Calculated results with some random noise added

We ran approximate HSE06 hybrid DFT on the B–N complex (B(Ge)–N(Ge)) in alpha-Ge and found that its transition level above valence band (-3/-4) is 0.7 eV.
We ran approximate HSE06 hybrid DFT on the C–Ca complex (C(O)–Ca(Al)) in α-Al2O3 (R-3c) and found that its transition level above valence band (-1/-2) is 4.76 eV.
When the Ca–Ti complex (Ca(Hf)–Ti(Hf)) in monoclinic HfO2 (P21/c) is calculated with approximate HSE06 hybrid DFT (remark: the host may rearrange around Ca_Hf–Ti_Hf(+1); the host may rearrange around Ca_Hf–Ti_Hf(0)), the transition level above valence band (+1/0) is 0.51 eV.
We ran approximate HSE06 hybrid DFT on the Nb–P complex (Nb(Mo)–P(S)) in molybdenite (MoS2) (P63/mmc) and found that its transition level above valence band (0/-1) is -0.19 eV.